Estimated by a model fitted to DFT

According to ML-estimated HSE06, the S_O-Ti_Zr pair in HfZrO4 (Pc) (an ordered alloy) (remark: shallow levels aren't counted) has an energy of the +4/+2 transition above the valence band top of 1.76 eV. At the estimated HSE06 level, the W-on-Hf substitution directly beside the O_i defect in HfO2 (Pca21) (remark: shallow levels aren't counted) shows a -1/-2 level, VBM-referenced of 3.98 eV. According to surrogate HSE06, a single Na atom replacing Al directly beside P on the Al sublattice in α-Al2O3 (remark: shallow levels aren't counted) has a transition level above valence band (-4/-6) of 7.9 eV. At the surrogate HSE06 level, Al at a site normally held by Zr as a nearest neighbour of the In-on-Zr substitution in monoclinic ZrO2 (remark: shallow levels aren't counted) shows a 0/-2 ionization level above the VBM of 1.51 eV.